These calculated values have been blurred a little, so none is exact.

Our approximate HSE06 estimate of the binding energy (positive if they attract) (between neutral defects) for Be on Ga's site next to Ge on Ga's site in beta-Ga2O3 (C2/m) is about 3.4 eV.
Checked the approximate r2SCAN lowest energy found relative to the nearest pair (charge -1, 4.56 Å apart) for the V_Zn-In_Zn associate in zinc oxide (ZnO) and got 0.3 eV.
Going by approximate HSE06, the metastable transition level above valence band (-1/-2) for the V_La-Hf_La associate in hexagonal lanthana (P-3m1) should be about 1.04 eV.
The approximate HSE06 functional places the binding energy (positive if they attract) (between neutral defects) for the F_i-V_Ge associate in germanium (Ge) at 1.2 eV.
Entry for Br interstitial migration in wurtzite beryllium oxide (P63mc, +1 charge state): approximate r2SCAN upper bound on the migration barrier (in all three dimensions) = about 2.0 eV.
Note that the approximate HSE06 transition level below conduction band (+3/+2) for C on Al's site next to Si on Al's site in α-Al2O3 (R-3c) is 7.95 eV.
For the metastable transition level above valence band (0/-1) of Si on La's site next to a vacancy of O in hexagonal La2O3 (P-3m1), approximate r2SCAN yields about 3.9 eV.
The conduction offset (film less substrate) for ScF3 (110) covered by MgWO4 (110), according to approximate r²SCAN+rVV10 with HSE06 band edges, is about -1.2 eV.
The approximate r2SCAN value of the upper bound on the migration barrier (in all three dimensions) for Al-vacancy-assisted migration of Al-site Ge in corundum aluminum oxide (R-3c, -2 charge state) is about 2.62 eV.
Question: For Re migration by the vacancy mechanism in Au (Fm-3m, fcc, on Au's site, paired with a vacancy of Au), what is the solute-vacancy binding energy (positive if they attract) in approximate r2SCAN? Answer: 0.1 eV.
In approximate HSE06, the energy relative to the main interface site (in place of Ga, in the first atomic layer of In0.5Ga0.5P) associated with Mg substituting for Ga or In at the In0.5Ga0.5P/GaAs(001) interface (areal density 1.56 × 10¹⁴ cm⁻²) is 0.0 eV.
Entry for the point defect V_Al in α-aluminum oxide (R-3c) (remark: v_Al can rearrange into a lower defect): approximate HSE06 transition level above valence band (-1/-2) = 1.9 eV.
The approximate HSE06 value of the migration barrier (in all three dimensions) for Ti interstitial migration in silicon (Si) (neutral, unpaired electrons: 2) is about 2.11 eV.
Approximate r²SCAN+rVV10 | Ir (001) bonded to PbWO4 (101) (scheelite type) (remark: this method failed a lab check: a work of adhesion's change between two substrates) | work of separation | about 0.34 J/m²
With approximate HSE06, the metastable transition level below conduction band (+2/+1) for the Y_Hf-S_O associate in monoclinic hafnia (P21/c) (remark: a level of S_O–Y_Hf may be missing) is 4.6 eV.
System: the Sn_Ga-Be_Ga associate in gallium nitride (GaN); functional: approximate HSE06; binding energy (positive if they attract) (Fermi level at the conduction band's bottom): 0.32 eV.
Approximate HSE06 predicts the binding energy (positive if they attract) (between neutral defects) for the Cu_i-Sc_Hf associate in m-hafnia to be about 4.77 eV.
The table lists the approximate r2SCAN lowest energy found relative to the nearest pair (charge 0, 5.45 Å apart) for the V_Si-C_Si associate in silicon (Si) as 0.6 eV.
